Calculated results with some random noise added

We ran approximate HSE06 on F on O's site next to Sr on La's site in hexagonal La2O3 [P-3m1] and found that its 0/-2 level below the conduction band minimum is 0.12 eV.
We ran approximate HSE06 on substitutional As on the C site in the first coordination shell of interstitial H in diamond (remark: As_C–H_i(+2) is lower with its parts further apart) and found that its CBM-referenced depth of ε(+2/+1) is 4.58 eV.
When a complex of Sc on the Ga site and a missing Ga atom in wurtzite GaN is calculated with approximate HSE06 (remark: Sc_Ga–v_Ga can rearrange into a lower defect), the E_C − ε(-1/-2) is 0.96 eV.
When P occupying one S site in the first coordination shell of a vacant Mo site in 2H-MoS2 [P63/mmc] is calculated with approximate HSE06 (remark: P_S–v_Mo(-3) may not be converged; P_S–v_Mo can rearrange into a lower defect), the charge transition level (-2/-3) below the conduction band minimum is 0.17 eV.